At the ML-DFT-r2SCAN level, La2Ni3 on O-terminated diamond(111) shows an interface energy of -5.26 J/m².
At the ML-DFT-r2SCAN level, a MoNi4 contact on GaN(0001) shows an interface energy of 2.07 J/m².
According to ML-DFT-r2SCAN, a Ni5Ga3 contact on ZnS(001) has an interface energy of 1.16 J/m².
According to ML-DFT-r2SCAN, a Lu5Si3 contact on Si(110), with Ge segregation has an interface energy of 0.69 J/m².
According to ML-DFT-r2SCAN, MgB2 on CdSe(000-1) has an interface energy of -0.02 J/m².
According to ML-DFT-r2SCAN, a Pt2Si contact on SiGe(100) has an interface energy of 0.57 J/m².
According to ML-DFT-r2SCAN, a NiAl contact on GaAs(110) has an interface energy of 1.35 J/m².
At the ML-DFT-r2SCAN level, a VP4 contact on CdS(000-1) shows an interface energy of 0.94 J/m².
According to ML-DFT-r2SCAN, a Sr contact on ZnO(10-10) has an interface energy of -4.59 J/m².
At the ML-DFT-r2SCAN level, a Zr2Pd contact on AlGaAs2(001) shows an interface energy of -0.14 J/m².
According to ML-DFT-r2SCAN, a ZrC contact on GaN(10-10) has an interface energy of 1.24 J/m².
At the ML-DFT-r2SCAN level, a CoAl contact on Ge(100) shows an interface energy of 1.36 J/m².
According to ML-DFT-r2SCAN, a Zr3Ga2 contact on InP(110) has an interface energy of -0.64 J/m².
According to ML-DFT-r2SCAN, a RhO2 contact on AlGaN2(10-10) has an interface energy of -0.96 J/m².
At the ML-DFT-r2SCAN level, an Au contact on AlP(001) shows an interface energy of 0.52 J/m².
At the ML-DFT-r2SCAN level, a TaAl3 contact on InP(110) shows an interface energy of 1.15 J/m².
At the ML-DFT-r2SCAN level, LaZn5 on GaSb(001) shows an interface energy of 0.14 J/m².
At the ML-DFT-r2SCAN level, a Zr2Ag contact on CdTe(001) shows an interface energy of -0.13 J/m².
According to ML-DFT-r2SCAN, YRh on Si(110), with segregated N has an interface energy of -0.65 J/m².
According to ML-DFT-r2SCAN, PdGa5 on CdZnTe2(110) has an interface energy of 0.42 J/m².
According to ML-DFT-r2SCAN, a Nb2AlC contact on Si(111), with Li segregation has an interface energy of 0.32 J/m².
At the ML-DFT-r2SCAN level, Mg2Er on ZnTe(110) shows an interface energy of -0.77 J/m².
At the ML-DFT-r2SCAN level, a NiSi contact on GaAs(110) shows an interface energy of 1.31 J/m².
At the ML-DFT-r2SCAN level, an Er5Si3 contact on AlGaAs2(001) shows an interface energy of -0.75 J/m².